Surrogate-model predictions.

formula, space group, method, I_IR of the strongest band [km/mol]
cubic Ni2Bi2O7, "Fd-3m, No. 227", ML-r²SCAN+U, 2673